{"compound": "LaTl", "space_group": "Pm-3m", "system": "(211) surface", "method": "ML-r²SCAN+rVV10", "work function [eV]": 3.09}
{"compound": "Nb4CrTe5", "space_group": "P4mm", "system": "(112) surface", "method": "ML-r2SCAN", "r²SCAN adsorption energy of OOH [eV]": 2.75}
{"compound": "CaGdO2", "space_group": "P3", "method": "ML-r²SCAN+U and HSE06", "electronic part of the relative permittivity (ε_el)": 6.28}
{"compound": "non-crystalline In21.7Ga11.3Sn5.8O61.2", "method": "ML-r²SCAN+rVV10", "remark": "a learned potential made the glass", "formation energy [eV/atom]": -1.84}
{"compound": "Ba3Ca2O5", "space_group": "R-3m", "method": "ML-r2SCAN", "m_h* [m0]": 1.60}
{"compound": "amorphous SiO2/HfO2 with an oxide layer of 75% Be and 25% W", "method": "ML-r2SCAN", "remark": "a learned potential made the glass; this method failed a lab check; the HfO2 is largely crystalline", "threshold-voltage change (ΔV_TH) [V]": 0.095}
{"compound": "TiO2 on a SiGe3 substrate", "method": "ML-r²SCAN with hybrid band edges", "remark": "a learned potential made the glass; this method failed a lab check", "ΔE_c (TiO2 relative to SiGe3) [eV]": 0.69}
{"compound": "amorphous Ge13S87", "method": "ML-r²SCAN+rVV10", "remark": "a learned potential made the glass", "modulus of elasticity in tension [GPa]": 10.6}
{"compound": "In0.8125Al0.1875As0.8125Sb0.1875/In0.625Al0.375As0.1875P0.8125 heterojunction on InAs(110)", "method": "ML-HSE06 with spin–orbit coupling", "remark": "this method failed a lab check", "ΔE_c (In0.625Al0.375As0.1875P0.8125 relative to In0.8125Al0.1875As0.8125Sb0.1875) [eV]": 0.28}
{"compound": "NiPd5(131) surface", "space_group": "Cmmm", "method": "ML-RPBE", "E_ad of H using RPBE [eV]": -0.37}
{"compound": "IrSe4W", "space_group": "Cm", "system": "selenium vacancy", "method": "ML-DD-RSH-CAM", "remark": "further charges may be stable", "transition level ε(+1/0) measured from the VBM [eV]": 0.23}
{"compound": "Sr8Zn6Si5Sn3P20", "space_group": "P-1", "method": "ML-HSE06", "estimated bandgap [eV]": 1.51}